CrAsRu3Pt [No. 6]; ML-r2SCAN; bulk modulus 233 GPa